ML-r²SCAN+rVV10 gives P-62m Pd2Si(11-21) on Im-3m W(110) (remark: this method failed a lab check) a work of separation W_sep of 4.27 J/m².
ML-r²SCAN+rVV10 gives Fd-3m MgCu2(110) on R-3m KLaTe2(10-14) (remark: this method failed a lab check) a work of separation W_sep of 1.01 J/m².
ML-r²SCAN+rVV10 gives a cubic Lu2Ti2O7 (110)/trigonal Si3N4 (10-10) stack, fit 2 (remark: this method failed a lab check) a work of separation W_sep of 2.18 J/m².
ML-r²SCAN+rVV10 gives a rhombohedral PdCoO2 (0001)/wolframite InNbO4 (010) stack (remark: this method failed a lab check) a work of separation W_sep of 2.43 J/m².
ML-r²SCAN+rVV10 predicts that a cubic ScPd3 (110)/α-Ti3SiC2 (0001) stack (remark: this method failed a lab check) has a work of separation W_sep of 4.54 J/m².
ML-r²SCAN+rVV10 gives R-3c LaAlO3(10-14) on Pm-3m BaSnO3(100) (remark: this method failed a lab check) a work of separation W_sep of 1.86 J/m².
ML-r²SCAN+rVV10 predicts that a tetragonal Hf3Te2 (001)/hexagonal AlN (11-20) stack (remark: this method failed a lab check) has a work of separation W_sep of 0.41 J/m².
ML-r²SCAN+rVV10 predicts that R-3 La4Ti3O12(10-14) on Cmc21 Bi2SiO5(100) (remark: this method failed a lab check) has a work of separation W_sep of 1.53 J/m².